HfRhPdZn (space group I-4m2, tetragonal); ML-r2SCAN meta-GGA; R at λ = 633 nm: 53.8 %
Y$_3$Ru$_3$Mg$_8$ (space group Immm, orthorhombic); ML-r2SCAN meta-GGA; R at λ = 633 nm: 62.1 %
IrPdZnGa (space group Pmmm, orthorhombic); ML-r2SCAN meta-GGA; R at λ = 633 nm: 54.0 %
Sc5Pt2As (space group I4/mcm); ML-r2SCAN meta-GGA; R at λ = 633 nm: 50.3 %
Ta2ZnFe4Cu (space group P4/mmm); ML-r2SCAN meta-GGA; R at λ = 633 nm: 54.2 %
BaLa$_3$Al$_4$ (space group Pmmm, orthorhombic); ML-r2SCAN meta-GGA; R at λ = 633 nm: 59.4 %
ScPt$_6$Be (space group P3m1, trigonal); ML-r2SCAN meta-GGA; R at λ = 633 nm: 55.8 %
HfV2Fe4 (space group I4/mmm); ML-r2SCAN meta-GGA; R at λ = 633 nm: 56.1 %
Zr$_3$NbS (space group Cmcm, orthorhombic); ML-r2SCAN meta-GGA; R at λ = 633 nm: 57.9 %
Ni$_4$Co (space group I4/m, tetragonal); ML-r2SCAN meta-GGA; R at λ = 633 nm: 68.9 %
Bi3Ni2Tb (space group C2/c, monoclinic); ML-r2SCAN+rVV10; R at λ = 633 nm: 55.7 %
La$_2$ScCaMg (space group P4/mmm, tetragonal); ML-r2SCAN meta-GGA; R at λ = 633 nm: 64.1 %
Sn$_2$Pd$_5$Pt (space group Pbam, orthorhombic); ML-r2SCAN meta-GGA; R at λ = 633 nm: 68.4 %
TaCr$_4$Ni$_4$P$_4$ (space group I4/m, tetragonal); ML-r2SCAN meta-GGA; R at λ = 633 nm: 52.4 %
Mo2MnFe (space group Pmmm); ML-r2SCAN meta-GGA; R at λ = 633 nm: 61.6 %
Pd$_3$As$_2$Se$_2$ (space group C2/m, monoclinic); ML-r2SCAN meta-GGA; R at λ = 633 nm: 63.4 %
YMg$_3$NbGe$_2$Pt$_{13}$ (space group Cmmm, orthorhombic); ML-r2SCAN meta-GGA; R at λ = 633 nm: 58.6 %
Mg$_5$Au$_2$As$_2$ (space group Cmce, orthorhombic); ML-r2SCAN meta-GGA; R at λ = 633 nm: 49.2 %
Sc$_6$Ir$_5$ (space group Immm, orthorhombic); ML-r2SCAN meta-GGA; R at λ = 633 nm: 59.5 %
SrLaGa$_{16}$Cu$_8$ (space group I4/mmm, tetragonal); ML-r2SCAN meta-GGA; R at λ = 633 nm: 72.8 %
SrZn$_3$Al$_2$ (space group Cmcm, orthorhombic); ML-r2SCAN meta-GGA; R at λ = 633 nm: 65.8 %
Sc$_2$InSi$_2$ (space group P4/mbm, tetragonal); ML-r2SCAN meta-GGA; R at λ = 633 nm: 53.6 %
Sn$_2$GeN (space group P6$_3$/mmc, hexagonal); ML-r2SCAN meta-GGA; R at λ = 633 nm: 63.3 %
CoPd$_2$Au (space group P4/mmm, tetragonal); ML-r2SCAN meta-GGA; R at λ = 633 nm: 66.5 %
VMoSi (space group P-62m, hexagonal); ML-r2SCAN meta-GGA; R at λ = 633 nm: 60.5 %
BaCa$_2$Au$_3$ (space group Cmmm, orthorhombic); ML-r2SCAN meta-GGA; R at λ = 633 nm: 55.0 %
ScRu$_3$C (space group Pm-3m, cubic); ML-r2SCAN meta-GGA; R at λ = 633 nm: 44.6 %
Y$_2$Ir$_6$Ni (space group P-3m1, trigonal); ML-r2SCAN meta-GGA; R at λ = 633 nm: 64.8 %
V$_3$Ni$_{27}$Sn$_2$Sb$_4$ (space group P-3, trigonal); ML-r2SCAN meta-GGA; R at λ = 633 nm: 64.9 %
BaCaMgZn (space group F-43m, cubic); ML-r2SCAN meta-GGA; R at λ = 633 nm: 55.7 %
Ti$_4$CAs (space group C2/c, monoclinic); ML-r2SCAN meta-GGA; R at λ = 633 nm: 51.9 %
FBe$_2$ (space group P312, trigonal); ML-r2SCAN meta-GGA; R at λ = 633 nm: 43.8 %